Machine-learning estimates, not calculations

Pa-3 RuS2(100) on Cmc21 Cs2Se3(010) / surrogate r2SCAN+rVV10 / work of separation: 0.56 J/m^2
Li₂O (111) with a V₂C (010) overlayer / surrogate r2SCAN+rVV10 (remark: this method failed a lab check: work of separation) / work of separation: 1.49 J/m^2